Machine-learning estimates, not calculations

crystal	method	remark	work of separation [J/m²]
ruthenium(0001) deposited on Ag2BaGeS4(110)	surrogate r2SCAN+rVV10	this method failed a lab check: work of separation	1.82
zirconium ditelluride (0001) deposited on manganese telluride (0001)	surrogate r2SCAN+rVV10	this method failed a lab check: work of separation	0.3
potassium cuprate(III) (010) deposited on sodium iodide (100)	surrogate r2SCAN+rVV10	-	0.16
R-3m Bi(0001) on Fm-3m Tl2PtCl6(111)	surrogate r2SCAN+rVV10	this method failed a lab check: work of separation	0.39